Surrogate-model predictions

HfO2 [Pca21], 0 state of the Ru interstitial, polar orthorhombic
functional: surrogate r2SCAN
migration enthalpy: 1.9 eV

wurtzite AlN, complex of an As_N substitution and Ti at an Al site
functional: ML-predicted HSE06
binding energy associated with As_N(0) + Ti_Al(-1) → As_N–Ti_Al(-1): 0.68 eV

4H-SiC [P63mc], one Li atom in an interstitial position in the first coordination shell of As occupying one Si site
functional: surrogate HSE06
binding energy of the complex formed via As_Si(+1) + Li_i(-1) → As_Si–Li_i(0): 0.98 eV

baddeleyite (ZrO2), Al_Zr-Cu_i pair
functional: ML-estimated HSE06
binding energy of the neutral pair: 4.8 eV

β-Si3N4 [P63/m], Hf on Si's site next to Ta on Si's site
functional: ML-estimated HSE06
remark: shallow levels aren't counted
CBM-referenced depth of ε(0/-1): 1.64 eV

β-Ga2O3, Sr on Ga's site next to Ti on Ga's site
functional: ML-estimated HSE06
complex binding energy, Sr_Ga(0) + Ti_Ga(+1) → Sr_Ga–Ti_Ga(+1): 0.39 eV

Al2O3, mobile interstitial Si carrying total charge +2, corundum
functional: estimated r2SCAN
migration barrier: 2.61 eV

diamond cubic Si [Fd-3m], complex of Ru at a Si site and interstitial Cr
functional: estimated HSE06
Fermi-level-dependent binding energy at the conduction band's bottom: 1.42 eV

wurtzite GaN, 1NN complex of La substituting for Ga with substitutional Cd on the Ga site
functional: estimated HSE06
remark: shallow levels aren't counted
0/-1 ionization level above the VBM: 0.77 eV

HfZrO4 [Pc], complex of the Y-on-Hf substitution and a single Sb atom replacing Zr at nearest-neighbour separation, an ordered alloy
functional: estimated HSE06
binding energy (positive if they attract) (Sb_Zr(+1) + Y_Hf(0) → Sb_Zr–Y_Hf(+1)): 0.13 eV